Within ML-DFT-r2SCAN, Os in Pt at 600 K is found to have a GB segregation free energy of 0.01 eV.
amorphous Ta58Zr24Y18 oxide was studied in ML-r2SCAN with HSE06's shift (remark: a learned potential made the glass; this method failed a lab check), where its estimated Tauc gap equals 4.81 eV.
Sr on a GaSb(110) substrate was studied in ML-DFT-r2SCAN, where its interface energy per unit area equals -2.56 J/m^2.
the hexagonal NbN(10-11)/trigonal La2O3(0001) interface was studied in ML-r2SCAN+rVV10 with HSE06 band edges (remark: this method failed a lab check), where its Schottky barrier height for electrons equals 1.13 eV.
Within ML-DFT-r2SCAN, LiDy2Ir in P-3m1 is found to have a r2SCAN plasma frequency of 3.72 eV.
the Ni(111)/NbBO4(100) interface was studied in ML-r2SCAN+rVV10 with HSE06 band edges (remark: this method failed a lab check), where its Schottky barrier height for electrons equals 0.71 eV.
Within ML-r2SCAN+rVV10, Pd(100) on top of Ti3AlC(100), coincidence cell 2 (remark: this method failed a lab check) is found to have an ideal work of separation of 4.76 J/m^2.
Zr3Rb2CsF15 in Pca2_1 was studied in ML-DFT-r2SCAN, where its high-frequency dielectric constant ε∞ (r2SCAN) equals 2.22.
Within ML-r2SCAN+U, Bi4V8LiO21 in P-1 is found to have an intraband plasma frequency of 0.70 eV.
Within ML-r2SCAN and r2SCAN+rVV10, W3Ag6Se4O8 in C2/m is found to have a clamped-ion dielectric permittivity ε(∞) of 6.34.
Within ML-DFT-HSE06, Zn6Rb4PBr3O13 in R-3 is found to have an estimated electronic band gap of 4.20 eV.
Within ML-r2SCAN+rVV10 with HSE06 band edges, Cs_i in LiCsTe in Pnma (remark: further charges may be stable) is found to have a (+1/0) charge transition level above the VBM of 2.92 eV.
Within ML-r2SCAN+rVV10, ScBiSe3 in P21/m is found to have a modulus of elasticity in shear of 17.6 GPa.
Sc5Se8 in C2/m was studied in ML-r2SCAN+rVV10, where its modulus of elasticity in shear equals 22.6 GPa.
Within an ML model of a dielectric-dependent hybrid + SOC, the La0.5Bi0.5Al0.75In0.25O3/KTaO3 heterojunction, coherently strained to (001)-oriented K0.5Ag0.5SbO3 (remark: this method failed a lab check) is found to have a valence band offset (La0.5Bi0.5Al0.75In0.25O3 relative to KTaO3) of 0.56 eV.
Within ML-DFT-r2SCAN, the ZrMgTeO6 (010) surface in Pna2_1 is found to have an ionization potential of 7.31 eV.